Estimated by a model fitted to DFT

estimated r²SCAN+rVV10 run on hexagonal VP(101̄0)/C15 LuIr₂(111) junction finished: work of separation (WoS) = 3.64 J/m^2
estimated r²SCAN+rVV10 run on α-SrUO₄(011̄2)/orthorhombic La₄O₄Se₃(100) junction finished: work of separation (WoS) = 0.7 J/m^2
estimated r²SCAN+rVV10 run on cubic LuPd(110)/fluorite CaF₂(110) junction (remark: this method failed a lab check: work of separation) finished: work of separation (WoS) = 1.07 J/m^2
estimated r²SCAN+rVV10 run on Cd(0001) on a C-ended tungsten carbide-type WC(0001) substrate (remark: this method has passed no lab check, and failed one on pairs that react) finished: interfacial cleavage energy = 2.03 J/m^2
estimated r²SCAN+rVV10 run on tetragonal Ta₂Ni(110)/rhombohedral AlF₃(0001) junction (remark: this method failed a lab check: work of separation) finished: work of separation (WoS) = 1.57 J/m^2
estimated r²SCAN+rVV10 run on tetragonal SnO₂(110)/cubic Ge(110) junction finished: work of separation (WoS) = 1.83 J/m^2
estimated r²SCAN+rVV10 run on γ′-Cu₃Al(001)/orthorhombic SrCO₃(100) junction (remark: this method failed a lab check: work of separation) finished: work of separation (WoS) = 0.86 J/m^2
estimated r²SCAN+rVV10 run on Zn(0001) on SiO2(0001) (quartz structure) (remark: this method failed a lab check: a work of adhesion's change between two substrates) finished: interfacial cleavage energy = 0.21 J/m^2
estimated r²SCAN+rVV10 run on Ce(001) on a TaN-ended TaN(0001) (ε-TaN type) substrate (remark: this method has passed no lab check, and failed one on pairs that react) finished: interfacial cleavage energy = 4.04 J/m^2
estimated r²SCAN+rVV10 run on R-3m Ba3P2O8(0001) on P63/mmc WSe2(0001) finished: work of separation (WoS) = 0.34 J/m^2
estimated r²SCAN+rVV10 run on orthorhombic HfSi(210)/rhombohedral Ca₂PI(0001) junction (remark: this method failed a lab check: work of separation) finished: work of separation (WoS) = 0.27 J/m^2
estimated r²SCAN+rVV10 run on CrB-type NiB(110)/rhombohedral IrF₃(0001) junction (remark: this method failed a lab check: work of separation) finished: work of separation (WoS) = 3.01 J/m^2